Machine-learning estimates for possibly hypothetical materials (not simulated directly)

Al5TeAs3RuSe4 [R3] | ML-r2SCAN | predicted rate of change of the minimum vertical gap with the natural logarithm of volume -0.16 eV